Note: every value here is a machine-learned estimate of the named method's result; none was calculated or measured. Some random noise has been added.

Method: ML-predicted HSE06; property: E_bind (neutral pair from neutral constituents, isolated defects minus complex); structure: the (Liᵢ + Se_{Ge}) complex in α-Ge; value: about 0.49 eV.
The ML-predicted r2SCAN number for the best-site segregation energy (interface minus semiconductor interior) of the niobium-germanium/germanium(110) interface with a single aluminum atom replacing Ge (remark: an idealized interface) is -0.9 eV.
For the Hf_i defect at the interface of silicon(111) with an overlayer of TaNi2 (remark: an idealized interface), we find the ML-predicted r2SCAN segregation energy to be about -2.41 eV.
With exchange and correlation described by ML-predicted r2SCAN, the dopant segregation energy (positive if the dopant prefers the semiconductor interior to every interface site) for an interface between RhIn (relaxed from COD 1539275) and silicon(001) containing the magnesium-on-Si substitution (remark: an idealized interface) is -3.6 eV.
At the ML-predicted r2SCAN level, the segregation energy (final minus initial energy as the dopant leaves the semiconductor interior for the best interface site) for the nickel germanide (MnP type)/silicon(110) interface with interstitial lithium (remark: an idealized interface) is -1.01 eV.
